Surrogate-model predictions

ML-estimated r2SCAN+rVV10 run on I41/amd Sn(101) on I41/amd TbPO4(100) (remark: this method failed a lab check: work of separation) finished: work of separation = 0.46 J/m^2
ML-estimated r2SCAN+rVV10 run on Pm-3m Ti3AlC(100) on P63/mmc Ti3Al(10-10) finished: work of separation = 3.9 J/m^2
ML-estimated r2SCAN+rVV10 run on R3m RbIO3(11-20) on Pnma YCrO3(100) finished: work of separation = 1.03 J/m^2
ML-estimated r2SCAN+rVV10 run on PdGe(111) [Pnma]/Ti5Se4(110) [I4/m] interface finished: work of separation = 1.5 J/m^2
ML-estimated r2SCAN+rVV10 run on Nb2B3(111) [Cmcm]/TaRu(110) [P4/mmm] interface finished: work of separation = 4.34 J/m^2
ML-estimated r2SCAN+rVV10 run on Sb2Te(0001) [P-3m1]/In(001) [I4/mmm] interface finished: work of separation = 0.5 J/m^2
ML-estimated r2SCAN+rVV10 run on LaPt2(111) [Fd-3m]/YPt2(111) [Fd-3m] interface finished: work of separation = 3.81 J/m^2
ML-estimated r2SCAN+rVV10 run on Pm-3m RuAl(110) on R-3m YOF(0001) (remark: this method failed a lab check: work of separation) finished: work of separation = 0.5 J/m^2
ML-estimated r2SCAN+rVV10 run on Pt(100) [Fm-3m]/K2SiF6(111) [Fm-3m] interface (remark: this method failed a lab check: work of separation) finished: work of separation = 0.3 J/m^2
ML-estimated r2SCAN+rVV10 run on Pnma Nb2C(100) on C2/c BiVO4(11-1) (remark: this method failed a lab check: work of separation) finished: work of separation = 2.41 J/m^2
ML-estimated r2SCAN+rVV10 run on CdTe(110) [F-43m]/CdS(11-20) [P63mc] interface finished: work of separation = 0.24 J/m^2
ML-estimated r2SCAN+rVV10 run on Sn(100)–bismite-structured Bi2O3(010) interface (remark: this method failed a lab check: a work of adhesion's change between two substrates) finished: work of separation = 0.57 J/m^2
ML-estimated r2SCAN+rVV10 run on Co(10-10) [P63/mmc]/SiGe(110) [F-43m] interface (remark: this method failed a lab check: work of separation) finished: work of separation = 3.02 J/m^2
ML-estimated r2SCAN+rVV10 run on Pb(100) [Fm-3m]/AlB2(0001) [P6/mmm] interface finished: work of separation = 1.25 J/m^2
ML-estimated r2SCAN+rVV10 run on Imma MgB7(010) on Pnma LaInO3(100) finished: work of separation = 2.86 J/m^2
ML-estimated r2SCAN+rVV10 run on In(110) [I4/mmm]/LuMg(100) [Pm-3m] interface finished: work of separation = 2.35 J/m^2
ML-estimated r2SCAN+rVV10 run on C2/m Nb2Se(001) on P63mc CdBr2(0001) (remark: this method failed a lab check: work of separation) finished: work of separation = 0.4 J/m^2
ML-estimated r2SCAN+rVV10 run on Im-3m Cr(100) on Fm-3m Pt(100) finished: work of separation = 5.04 J/m^2
ML-estimated r2SCAN+rVV10 run on SrAg5(0001) [P6/mmm]/Hf3Si2(110) [P4/mbm] interface finished: work of separation = 2.84 J/m^2
ML-estimated r2SCAN+rVV10 run on P-421c Pd4S(110) on Pnma GeSe(001) (remark: this method failed a lab check: work of separation) finished: work of separation = 1.63 J/m^2
ML-estimated r2SCAN+rVV10 run on F-43m CuI(110) on P42/mnm MgH2(101) finished: work of separation = 0.52 J/m^2
ML-estimated r2SCAN+rVV10 run on Fm-3m NbC(100) on P-3m1 SrMg2As2(0001) (remark: this method failed a lab check: work of separation) finished: work of separation = 0.93 J/m^2
ML-estimated r2SCAN+rVV10 run on CoSi2(110) [Fm-3m]/SiTe2(10-10) [P-3m1] interface finished: work of separation = 1.42 J/m^2
ML-estimated r2SCAN+rVV10 run on Cu6Sn5(110) [C2/c]/YCu5(10-10) [P6/mmm] interface finished: work of separation = 2.71 J/m^2
ML-estimated r2SCAN+rVV10 run on K(100) [Im-3m]/Y3TaO7(010) [C2221] interface (remark: this method failed a lab check: work of separation) finished: work of separation = 0.86 J/m^2
ML-estimated r2SCAN+rVV10 run on Fm-3m SnTe(111) on F-43m ZnTe(111)B finished: work of separation = 0.6 J/m^2
ML-estimated r2SCAN+rVV10 run on P63/mmc Lu(10-10) on P-62m Pd2Si(11-21) finished: work of separation = 3.6 J/m^2
ML-estimated r2SCAN+rVV10 run on Ba3P4(100) [Fdd2]/FeSe2(001) [Pnnm] interface finished: work of separation = 1.42 J/m^2
ML-estimated r2SCAN+rVV10 run on Nb3S4(10-10) [P63/m]/NdCd(110) [Pm-3m] interface finished: work of separation = 1.86 J/m^2
ML-estimated r2SCAN+rVV10 run on GaSe(0001) [P-6m2]/RbHoO2(10-11) [R-3m] interface finished: work of separation = 0.26 J/m^2
ML-estimated r2SCAN+rVV10 run on LaSn3(111) [Pm-3m]/HfGeO4(001) [I41/a] interface (remark: this method failed a lab check: work of separation) finished: work of separation = 0.66 J/m^2
ML-estimated r2SCAN+rVV10 run on Nb(110) [Im-3m]/Ca3WO6(010) [P21/c] interface (remark: this method failed a lab check: work of separation) finished: work of separation = 2.28 J/m^2